ML estimates:

- SnCuCo2Zr6 [Cc]: ML-r²SCAN lowest Drude plasma frequency 1.5 eV
- La2Cs2S3 [R-3m]: ML-rev-vdW-DF2 volume per atom 37 Å3/atom
- CuPO3 [R-3], T/K = 300: ML-r2SCAN+U percentage contribution of four-phonon processes to the scattering of heat-carrying phonons 29
- FeNiAl3 [Cmmm]: ML-r²SCAN reflectance at 450 nm 44 %